Machine-learning estimates, not calculations

P43212 ZnP2(001) on R3m GeTe(11-20)
functional: estimated r2SCAN+rVV10
work of separation: 0.49 J/m²

cubic PdCu<sub>3</sub>(110) on a cubic TiIr<sub>3</sub>(110) substrate
functional: estimated r2SCAN+rVV10
work of separation: 5.12 J/m²

cubic HfIr<sub>3</sub>(111) on a cubic YNi<sub>2</sub>(111) substrate
functional: estimated r2SCAN+rVV10
work of separation: 4.05 J/m²

cubic MgAg(110) on a monoclinic ScTaO<sub>4</sub>(010) substrate
functional: estimated r2SCAN+rVV10
remark: this method failed a lab check: work of separation
work of separation: 1 J/m²

RuAl(110)/In<sub>2</sub>O<sub>3</sub>(11−20) (corundum structure) stack
functional: estimated r2SCAN+rVV10
remark: this method failed a lab check: a work of adhesion's change between two substrates
work of separation: 2.51 J/m²

Fm-3m Au(111) on P6222 NbSi2(10-10)
functional: estimated r2SCAN+rVV10
work of separation: 2.61 J/m²

tetragonal K<sub>2</sub>MgH<sub>4</sub>(001) on a cubic Si(100) substrate
functional: estimated r2SCAN+rVV10
work of separation: 1.12 J/m²

P63/m Si3N4(10-10) on Pm-3m PbTiO3(100)
functional: estimated r2SCAN+rVV10
work of separation: 2.42 J/m²